ML estimates for real and hypothetical materials (not calculations).

1. monoclinic Mn3Ge5O16 in Cm, No. 8: ML-r2SCAN+U shifted to the HSE06 gap E_onset (direct absorption, α = 1/μm) 3.51 eV